{"compound": "monoclinic Sr2Bi2O2Se3", "space_group": "C2/m", "method": "ML-r²SCAN+rVV10", "cell volume per atom [Å3/atom]": 25}
{"compound": "tetragonal Ca3Cd", "space_group": "P4_2/n", "method": "ML-r²SCAN", "cell volume per atom [Å3/atom]": 36}